Estimated by a model fitted to DFT

[surrogate HSE] 3C-SiC (F-43m), P on Si's site next to interstitial vanadium (V, which isn't a vacancy) (remark: shallow levels aren't counted): trap depth Ec − Et (0/+1) = 0.25 eV
[ML-HSE06] monoclinic HfO2 (P21/c), nearest-neighbor pair of substitutional Zr on the Hf sublattice and a Li_Hf substitution (remark: shallow levels aren't counted): thermodynamic +1/0 level above the valence band = 0.67 eV